These calculated values have been blurred a little, so none is exact

{"compound": "Ge", "system": "substitutional Al paired with Li at an interstitial site (Al_Ge–Li_i)", "method": "approximate HSE06", "binding energy (positive means attraction) for neutral pair from neutral constituents [eV]": 1.19}